Estimates for ideal, clean interfaces

Fd-3m NdMg2(100) on Cmcm ZrGe2(010)
functional: ML-r2SCAN+rVV10
interfacial work of separation: 2.7 J m⁻²

YB$_{12}$ (111) (Fm-3m)/YMg (100) (Pm-3m)
functional: ML-r2SCAN+rVV10
interfacial work of separation: 4.3 J m⁻²